Machine-learning estimates, not calculations

monoclinic tungsten trioxide-structured tungsten trioxide (010) with a CuAu(101) overlayer by ML-r2SCAN+rVV10 (remark: this method failed a lab check: a work of adhesion's change between two substrates) -> interfacial cleavage energy 0.47 J/m^2
Zr3GeO8(001) [I-42m] grown on HZO(001) [P2_1] [ferroelectric hafnia (100)] by ML-r2SCAN+rVV10 -> work of separation (WoS) 3.43 J/m^2